Estimates, from a fitted model

Columns: ML-estimated volume per atom [Å³]; ML-estimated highest optical phonon frequency [cm⁻¹]; ML-estimated shear modulus [gigapascals]; ML-estimated bulk modulus [gigapascals]
NiOsF6 | 12.5 617 23.7 27.8
H7C2BrO | 10.4 3353 6.6 10.6
As$_5$Ga$_3$Te$_{10}$ | 28 200 21.0 36.1
F$_4$Ge$_2$KO$_{10}$Y$_5$ | 13.3 849 54 115
F$_3$LiO$_3$SZr (#4) | 14.4 1079 18.5 25.7
CsHC4O4Br2 | 18.1 2806 5.8 10.4
Ni3As4O6F6 | 13.2 810 32.9 61
AuGaK$_2$ | 34 184 7.2 17.4
Pd$_7$Sr$_2$ | 18.4 212 41.5 110
Cs$_3$Na$_2$NbSe$_5$ | 36 298 6.6 15.4
Cu2H2S2O9 | 10.6 2484 27.9 46.7
H$_4$Ni$_2$O | 6.7 1904 41.0 83
BPS$_7$Zn$_3$ | 19.6 805 23.8 46.6
CuGe7 | 19.7 260 34.5 71
SrSc2(SO3)4 | 14.7 1141 19.7 33.3
Al$_3$Li$_{10}$NaSe$_8$Te$_2$ | 22 453 16.1 32.8
H$_{14}$SnC$_4$N$_2$Cl$_4$F$_2$ | 12.0 3128 5.4 11.7
Sc0.6V0.4N0.86O0.13 | 10.7 715 120 208
AsBiS$_4$ | 24 471 15.8 28.6
CrCu$_2$O$_9$Pb$_2$ | 13.7 862 28.1 65
Ba$_2$Bi$_2$Cd | 38 135 17.5 32.2
P$_2$Pd$_4$Tm | 15.5 379 46.0 152
Na$_3$Si$_{13}$ | 20 507 36.7 69
LiB$_{0.3}$La$_{0.7}$C$_4$O$_8$ | 12.6 1980 17.6 38.3